Task: estimate the ML-r²SCANh result for Bi6WO12 in R-3.
Answer: εs 50.8